Wherever a method is named below, the value is a machine-learned estimate of what it would give, not a calculation or measurement. Some random noise has been added.

As for an interface holding 1.2e15 B atoms per square centimetre between bismuth(0001) and osmium diboride (110) (ruthenium diboride structure) (remark: this method has passed no lab check, and failed one on pairs that react), the relaxed work of adhesion with ML-r2SCAN+rVV10 comes out at 1.1 J/m^2.
The interfacial work of separation (both surfaces relaxed, impurity retained by the one that binds it more strongly) that ML-DFT-r2SCAN assigns to strontium oxide (001) (rock salt structure) covered first with 1.3e15 atoms/cm² of Mg and then with indium(101) (remark: not checked against measurements) is about 0.9 J/m^2.
In the case of dititanium nitride (101) (anti-rutile structure) coated with silver(001), with 5.3 atoms of Mn per square nanometre at the boundary (remark: this method has passed no lab check, and failed one on pairs that react), the work of separation (relaxed separated slabs minus the joined interface, per unit area, with the impurity on its preferred side) from ML-r2SCAN+rVV10 is 2.9 J/m^2.
For a system consisting of an extra Ta atom between lattice sites at the plane of contact between Ca2In and germanium(110) (remark: an idealized interface), the ML-DFT-r2SCAN segregation energy (best interface site versus semiconductor bulk, negative values favour pile-up) is about -1.6 eV.
Entry for the H–N complex ($\mathrm{H_{S}}$–$\mathrm{N_{S}}$) in 2H-molybdenum disulfide: ML-DFT-HSE06 binding energy of the complex for neutral defects (positive means attraction) = about 0.34 eV.
Property: complex binding energy (neutral pair from neutral constituents, > 0 is attractive); system: a Ba–Cr defect pair (Ba_Ti–Cr_i) in rutile TiO2 (P4_2/mnm); ML-DFT-HSE06 value: 4.5 eV.
